formula, space group, case, functional, remark, charge-state transition level (+/0) referenced to the VBM [eV]
Al5Sm3O12, Ia-3d, O monovacancy, ML-hybrid DFT (HSE06), further charges may be stable; 4f levels left out, 3.97
Ga2CuAsSe2, I-4m2, Zr dopant on a Cu site, ML-hybrid DFT (HSE06), further charges may be stable, 0.85
K2CaUTe4, P2/m, Fe on K's site, ML-r2SCAN with HSE06 band edges, further charges may be stable, 0.85
BiCuS2, Pnma, Mg on S's site, ML-r2SCAN+rVV10 with HSE06 band edges, further charges may be stable, 0.95
Bi6ZnO15As2, C2, Fe dopant on a Zn site, ML-r2SCAN with HSE06 band edges, further charges may be stable, 2.74
CdZn7O8, P3m1, interstitial O, ML-r2SCAN with HSE06 band edges, further charges may be stable, 0.71
AlYO3, Ibca, Mn dopant on an O site, ML-r2SCAN with HSE06 band edges, further charges may be stable, 3.53
SnZn2SiP4, I-4, As dopant on a Sn site, ML-DD-RSH-CAM, further charges may be stable, 1.44
Ag2ZrSe2O6F2, Cmce, vanadium dopant on a Zr site, ML-r2SCAN with HSE06 band edges, further charges may be stable, 0.71
Zn2Sr2O2SeS, P3m1, Pr dopant on a Sr site, ML-r2SCAN with HSE06 band edges, further charges may be stable; 4f levels left out, 3.09
LiBeP, P21/c, Zn on Be's site, ML-hybrid DFT (HSE06), further charges may be stable, 0.01
AuSbS2, P21/c, S antisite on the Sb site, ML-r2SCAN with HSE06 band edges, further charges may be stable, 0.62
Cu3Lu2Dy9Se3O15, C2/m, Dy antisite on the Cu site, ML-hybrid DFT (HSE06), further charges may be stable; 4f levels left out, 2.43
K2Pd(SCN)4, P21/c, I on S's site, ML-hybrid DFT (HSE06), further charges may be stable, 1.33
Ti3O3N2, Cmcm, S on N's site, ML-DD-RSH-CAM, further charges may be stable, 3.11
BeMg4S5, I-4m2, S antisite on the Be site, ML-r2SCAN with HSE06 band edges, further charges may be stable, 1.04
Ti11PdK12S30, P1, Ce dopant on a Pd site, ML-r2SCAN+rVV10 with HSE06 band edges, further charges may be stable, 1.10
Nb2O5, Cmcm, W dopant on a Nb site, ML-hybrid DFT (HSE06), further charges may be stable, 3.53
CuLaSe2, P21/c, F dopant on a Se site, ML-r2SCAN with HSE06 band edges, further charges may be stable, 1.69
AlIn3N4, Cm, O dopant on a N site, ML-r2SCAN with HSE06 band edges, further charges may be stable, 1.38
TiF4, P21/c, F interstitial, ML-r2SCAN with HSE06 band edges, further charges may be stable, 1.98
NbLi5O5, C2/c, Nb interstitial, ML-hybrid DFT (HSE06), further charges may be stable, 4.18
P2TeS6, R3, N dopant on a S site, ML-hybrid DFT (HSE06), further charges may be stable, 0.12
CdMgSi2P4, I-4, Te dopant on a P site, ML-hybrid DFT (HSE06), further charges may be stable, 2.01